Estimates, from a fitted model

ML-estimated volume per atom [Å³ per atom]
Na5Sc0.03Bi0.97P4O14, 13.00
B3Ca4NaP6, 20.4
LiNaO, 11.00
tetragonal Er0.8Gd0.2PO4 (I41/amd), 12.01
CsHoSe4Si, 30.1
TiTeH9C3OF5, 11.04
AsCu2Te6, 27.0
C2/m RbTa(PSe4)2, 28.4
hexagonal CeMgNi (P-62m), 21.6
C4F7NS2ICl, 17.34
orthorhombic AgO7TaTe2 (Cmcm), 14.36
Fe2H12O11P2, 9.00
orthorhombic EuF10Na2Rb5 (Pnma), 18.93
Co2Ge3Nb3, 14.80
orthorhombic FeH4NO8S2 (Pnma), 10.38
AgErO8Te2, 13.28
F11NaPt2Zn, 12.94
Al2Cl8N3, 26.8
H10BiC4SO3, 10.62
P-3m1 Sr0.6Ca0.4Cd2As2, 24.9
H4C6SCl3F, 14.49
B5FLiO11Re, 11.72
Cs2Ba3Si2O6F4, 18.16
PdBi4Ge, 26.4